Predictions of a model fitted to DFT for known or invented materials (not first-principles results):

[ML-r²SCAN] Ti2ZnFe2PdRu [P-4m2]: Im ε_inter at ħω = 0.75 eV = 57